- Sb2O2(TeO3) (Aem2): ML-r²SCANh static dielectric constant 23.9
- monoclinic Ca₅GeTe₆ (#12): ML-r²SCAN and r²SCAN+rVV10 static dielectric constant 26.9
- orthorhombic Ti₄Na₂Te₉ (#29): ML-HSE static dielectric constant 28.3
- triclinic Nb₃InO₈ (#2): ML-r²SCAN static dielectric constant 38.4
- orthorhombic ScGdRb₂O₄ (#60): ML-r²SCAN static dielectric constant 17.1
- Na3Zn2CdCu3Te6 (P-1): ML-r²SCAN static dielectric constant 15.5
- tetragonal Cd₃MgTe₄ (#136): ML-r²SCAN and r²SCAN+rVV10 static dielectric constant 9.3
- CaMg2Ta3O12 (P21): ML-PBEsol+U static dielectric constant 21.2
- orthorhombic Cu₂TlO₂ (#19): ML-r²SCANh static dielectric constant 13.4
- orthorhombic PbYO₄B (#62): ML-r²SCAN+U and HSE06 static dielectric constant 14.0
- monoclinic CsLi₂Ga₂B₃O₉ (#13): ML-r²SCAN static dielectric constant 6.53
- hexagonal V₇YO₁₉ (#188): ML-r²SCANh static dielectric constant 11.0
- cubic WMgSrCaO₆ (#216): ML-r²SCAN static dielectric constant 31.2
- monoclinic Zr₃La₆Ca₅Sr₃O₂₃ (#12): ML-r²SCAN static dielectric constant 25.0
- triclinic CaPbC₂O₆ (#2): ML-r²SCANh static dielectric constant 15.1
- AlCaW2O8 (P21/c): ML-r²SCAN+U and HSE06 static dielectric constant 19.6
- monoclinic tin selenide (#11): ML-r²SCAN and r²SCAN+rVV10 static dielectric constant 53.1
- monoclinic Zr₂O₆C (#14): ML-r²SCAN and r²SCAN+rVV10 static dielectric constant 14.8
- AgBaInMoO6 (F-43m): ML-r²SCAN static dielectric constant 45.7
- BiSbAs2O8 (R3c): ML-r²SCAN static dielectric constant 18.1
- orthorhombic BiY₂LuO₇ (#63): ML-r²SCAN static dielectric constant 20.8
- Ga2In4WO12 (P2): ML-r²SCAN static dielectric constant 20.7
- monoclinic WCaSrBaO₆ (#8): ML-HSE static dielectric constant 25.4
- triclinic Tl₇Mg₄CsSi₄S₁₆ (#2): ML-r²SCAN and r²SCAN+rVV10 static dielectric constant 17.4
- monoclinic W₂BiTlO₈ (#15): ML-r²SCAN+U and HSE06 static dielectric constant 32.8
- orthorhombic GaBe₃AsTe₃ (#31): ML-HSEsol static dielectric constant 9.2
- SrAlSi5O2N7 (P1): ML-r²SCAN static dielectric constant 13.1
- monoclinic Mo₃Ca₂O₈ (#8): ML-r²SCAN static dielectric constant 13.7
- orthorhombic LaNaGeO₄ (#62): ML-r²SCAN static dielectric constant 9.8
- triclinic Bi₆Co₃CrS₂O₂₀ (#2): ML-r²SCAN+U and HSE06 static dielectric constant 24.9
- In6Ni3Sn3Mo2O24 (Pbca): ML-r²SCAN+U and HSE06 static dielectric constant 20.7
- YMnW2O8 (P63/m): ML-r²SCAN+U and HSE06 static dielectric constant 14.5